Learned estimates of DFT results for possibly hypothetical materials:

* triclinic C22H24MgP2N8O2S2 (space group P-1): ML-r²SCAN+rVV10 shifted to the HSE06 gap ideal PCE at 0.5 μm absorber thickness (direct transitions only) 0.2 %
* Pb19H16BrP (space group P21): ML-r²SCAN+rVV10 shifted to the HSE06 gap ideal PCE at 0.5 μm absorber thickness (direct transitions only) 21.1 %
* tetragonal NpNa2O2N2 (space group I4/mmm): ML-r²SCAN shifted to the HSE06 gap ideal PCE at 0.5 μm absorber thickness (direct transitions only) 19.9 %
* monoclinic C11H17NO (space group C2): ML-r²SCAN+rVV10 shifted to the HSE06 gap ideal PCE at 0.5 μm absorber thickness (direct transitions only) 0.0 %
* triclinic C14H6N2O4 (space group P-1): ML-r²SCAN+rVV10 shifted to the HSE06 gap ideal PCE at 0.5 μm absorber thickness (direct transitions only) 7.7 %
* monoclinic WZn2O5 (space group C2): ML-r²SCAN shifted to the HSE06 gap ideal PCE at 0.5 μm absorber thickness (direct transitions only) 0.1 %
* monoclinic W3NaO8 (space group C2/m): ML-r²SCAN+U shifted to the HSE06 gap ideal PCE at 0.5 μm absorber thickness (direct transitions only) 15.0 %
* Li2SP4O12 (space group Pnma): ML-r²SCAN shifted to the HSE06 gap ideal PCE at 0.5 μm absorber thickness (direct transitions only) 0.1 %
* RhSi2O(AsO4)3 (space group P321): ML-r²SCAN shifted to the HSE06 gap ideal PCE at 0.5 μm absorber thickness (direct transitions only) 0.0 %
* Ba3Gd3Ag3TeSe6S2 (space group P1): ML-r²SCAN+rVV10 shifted to the HSE06 gap ideal PCE at 0.5 μm absorber thickness (direct transitions only) 14.3 %
* Rb2HoWO4(PO4) (space group Ibca): ML-r²SCAN shifted to the HSE06 gap ideal PCE at 0.5 μm absorber thickness (direct transitions only) 0.1 %
* tetragonal Ca2BaK3P3 (space group P4/nmm): ML-r²SCAN+rVV10 shifted to the HSE06 gap ideal PCE at 0.5 μm absorber thickness (direct transitions only) 17.1 %
* triclinic HfSe2S (space group P-1): ML-r²SCAN shifted to the HSE06 gap ideal PCE at 0.5 μm absorber thickness (direct transitions only) 20.0 %
* cubic Fr2PoCl6 (space group Fm-3m): ML-r²SCAN shifted to the HSE06 gap + SOC ideal PCE at 0.5 μm absorber thickness (direct transitions only) 1.8 %
* triclinic ordered Mg0.75Cd0.25VInCl6 (space group P-1): ML-r²SCAN+U+rVV10 shifted to the HSE06 gap ideal PCE at 0.5 μm absorber thickness (direct transitions only) 21.5 %
* rhombohedral HfTb3AlSe8 (space group R3m): ML-r²SCAN shifted to the HSE06 gap ideal PCE at 0.5 μm absorber thickness (direct transitions only) 17.1 %